Crystal, Space group, Functional, Result
ordered Mg0.5Zn0.5SiSb2, I-4, ML-hybrid DFT (HSE06), predicted band gap 1.20 eV
LaSi2Ru2Au5, C2/m, ML-DFT (r2SCAN), mean linear thermal expansion at 300 K 11.5 ppm/K